Surrogate-model predictions for known or invented materials:

With ML-r²SCAN, we obtain for Rh$_{2}$SiS$_{3}$ in Cc a mean linear thermal expansion at 300 K of 6.7 ppm/K.
Calculations on PtB26O27 in P1 with ML-r²SCAN+rVV10 yield a shear modulus of 29.1 GPa.